Rough figures, taken from calculations and perturbed at random

* cubic Y$_{2}$O$_{3}$, nearest-neighbor $\mathrm{Ca_{Y}}$–$\mathrm{V_{Y}}$ pair: approximate HSE06 binding energy (positive if they attract) (Ca_Y(-1) + v_Y(-2) → Ca_Y–v_Y(-3)) 0.04 eV
* hexagonal La$_{2}$O$_{3}$, nearest-neighbor $\mathrm{Hf_{La}}$–$\mathrm{Si_{La}}$ pair: approximate HSE06 binding energy (positive if they attract) (Hf_La(+1) + Si_La(+1) → Hf_La–Si_La(+2)) 0.12 eV
* wurtzite GaN, Cr diffusing interstitially, q=+3, unpaired electrons: 3: approximate r²SCAN migration barrier (within the (0 0 1) plane) 2.48 eV
* zinc-blende GaAs [F-43m], Ga on As's site next to Si on As's site: approximate HSE06 binding energy (positive if they attract) (Ga_As(-2) + Si_As(-1) → Ga_As–Si_As(-3)) -0.66 eV